Estimated by a model fitted to DFT

At the ML-HSE level, the vacancy–sodium complex (v_O–Na_i) in α-quartz SiO2 shows an association energy (v_O^0 + Na_i^0 → (v_O–Na_i)^0, positive means attraction) of 1.35 eV.

According to ML-estimated HSE, the lutetium–oxygen complex (Lu_Hf–O_i) in ferroelectric orthorhombic HfO2 has an association energy (Fermi level at the host's own trapped hole's level, positive means attraction) of 0.53 eV.

According to surrogate HSE, the lanthanum–sodium complex (La_Al–Na_i) in α-Al2O3 (R-3c) has an association energy (Fermi level at the conduction band minimum, positive means attraction) of 0.79 eV.

According to ML-predicted HSE, Ca on Zr's site next to interstitial Cu in monoclinic ZrO2 (P21/c) has an association energy (Ca_Zr^-2 + Cu_i^-1 → (Ca_Zr–Cu_i)^-3, positive means attraction) of 0.09 eV.

At the surrogate HSE level, the tin–zinc complex (SnAl–ZnAl) in AlN shows an association energy (Sn_Al^-1 + Zn_Al^-1 → (Sn_Al–Zn_Al)^-2, positive means attraction) of -0.31 eV.

At the ML-estimated HSE level, the fluorine–nickel complex (F_i–Ni_i) in GaN shows an association energy (F_i^-1 + Ni_i^+1 → (F_i–Ni_i)^0, positive means attraction) of 0.91 eV.

According to estimated HSE, Ge on C's site next to P on C's site in 4H-SiC (P63mc) has an association energy (Ge_C^0 + P_C^+1 → (Ge_C–P_C)^+1, positive means attraction) of -0.13 eV.

According to estimated HSE, the iodine–nitrogen complex (I_O–N_i) in ZrHfO4 (Pc) (long-range-ordered alloy) has an association energy (Fermi level at the host's own trapped hole's level, positive means attraction) of -2 eV.